Approximate values: calculated results with some random noise added.

The approximate HSE06 + SOC result for the valence band discontinuity ΔE_v (positive if higher in In0.5625Ga0.4375As0.875P0.125) of the In0.5625Ga0.4375As0.875P0.125/In0.6875Al0.3125As0.625P0.375 interface, pseudomorphic on InP(001) is 0.34 eV.
We report the approximate r2SCAN+rVV10 with HSE06 band edges barrier height Φ_Bp for TiN(110)/monolayer ZrSe2 (remark: this method failed a lab check: a barrier's change between two contacts, against spectra) as about 0.69 eV.
Next is Ga on As's site next to Zn on Ga's site in zinc-blende GaAs (F-43m), where approximate DFT (r2SCAN) puts the binding energy for Ga_As⁰ + Zn_Ga⁻ → (Ga_As-Zn_Ga)⁻ (> 0 is attractive) at 0.4 eV.
Checked the approximate r2SCAN+rVV10 with HSE06 band edges valence band discontinuity ΔE_v (positive if higher in Ba2ZnO3) for the Ba2ZnO3(001)/tetragonal BaTiO3(100) interface and got about -0.37 eV.
